Formula & Space group & Theory & Remark & Result \\
\hline
La$_{3}$TiO$_{6}$ & P2$_{1}$/c & ML-r²SCAN & - & electronic part of the relative permittivity (ε$_{el}$) 5.0 \\
zinc sulfide (001)–ScNi$_{2}$ interface & - & ML-r²SCAN & - & specific interface energy γ$_{i}$ -0.3 J/m^2 \\
amorphous SiO$_{2}$/HfO$_{2}$ with a mixed-oxide dipole layer (50% Ba, 50% Te) & - & ML-r²SCAN & a learned potential made the glass; this method failed a lab check; the HfO2 is largely crystalline & Vth change -1.04 V \\
amorphous Y46Sc34As20 oxide & - & ML-r²SCAN & a learned potential made the glass & estimated bandgap with tail states 3.8 eV \\